Q: What does ML-HSE06 on a learned potential's paths give for S migration by the vacancy mechanism in NpSbS (space group P213) (charge: -2, path: the easiest)?
A: The activation barrier for hopping is 1.58 eV.

Q: What does ML-r2SCAN+U on a learned potential's paths give for Sc migration by the interstitial mechanism in Te2Sc2O7 (space group Fd-3m) (charge: 3, path: the easiest)?
A: The activation barrier for hopping is 1.71 eV.

Q: What does ML-r2SCAN on a learned potential's paths give for migration of the O vacancy in HgPtO2 (space group R-3m) (path: the easiest)?
A: The activation barrier for hopping is 2.10 eV.

Q: What does ML-r2SCAN on a learned potential's paths give for Ag migration by the interstitial mechanism in ScAg (space group Pm-3m) (path: the easiest)?
A: The activation barrier for hopping is 0.21 eV.

Q: What does ML-r2SCAN+rVV10 on a learned potential's paths give for migration of the Mg vacancy in magnesium sulfide (space group P63mc) (ion charge: 2, path: the easiest)?
A: The activation barrier for hopping is 0.79 eV.

Q: What does ML-r2SCAN on a learned potential's paths give for migration of the O vacancy in Mg2OS (space group I-42d) (ion charge: -2, path: the easiest)?
A: The activation barrier for hopping is 1.70 eV.

Task: estimate the ML-HSE06 on a learned potential's paths result for Zn interstitial migration in ZnSiAsP (space group Cc) (ion charge: 3, path: the easiest).
Answer: activation barrier for hopping 0.33 eV

Q: What does ML-HSE06 on a learned potential's paths give for migration of the Al vacancy in Al28Si3As21P11 (space group P2) (ion charge: 3, path: the easiest)?
A: The activation barrier for hopping is 1.85 eV.

Q: What does ML-r2SCAN on a learned potential's paths give for migration of the O vacancy in Ru7IrO16 (space group Immm) (path: the easiest)?
A: The activation barrier for hopping is 1.88 eV.

Task: estimate the ML-r2SCAN on a learned potential's paths result for migration of the Ni vacancy in Fe3NiAlS7 (space group P63) (ion charge: 2, path: the easiest).
Answer: activation barrier for hopping 0.98 eV

Q: What does ML-r2SCAN+rVV10 on a learned potential's paths give for migration of the Pb vacancy in ordered PbSe0.5S0.5 (space group P21/m) (ion charge: 2, path: the easiest)?
A: The activation barrier for hopping is 1.12 eV.

Task: estimate the ML-HSE06 on a learned potential's paths result for migration of the Cd vacancy in CdCu2O3 (space group Cmmm) (ion charge: 2, path: the easiest).
Answer: activation barrier for hopping 1.16 eV

Task: estimate the ML-r2SCAN on a learned potential's paths result for O migration by the vacancy mechanism in Ni3Ge4Pb2O6 (space group P-3m1) (path: the easiest).
Answer: activation barrier for hopping 0.97 eV

Q: What does ML-HSE06 on a learned potential's paths give for migration of the Ba vacancy in Ba5Sb4O15 (space group P-3m1) (ion charge: 2, path: the easiest)?
A: The activation barrier for hopping is 1.59 eV.

Q: What does ML-HSE06 on a learned potential's paths give for migration of the Ca vacancy in CaSr2O4 (space group P21/c) (ion charge: 2, path: the easiest)?
A: The activation barrier for hopping is 1.30 eV.

Task: estimate the ML-HSE06 on a learned potential's paths result for migration of the Cd vacancy in Cd6FeBP2O14 (space group Cm) (ion charge: 2, path: the easiest).
Answer: activation barrier for hopping 0.82 eV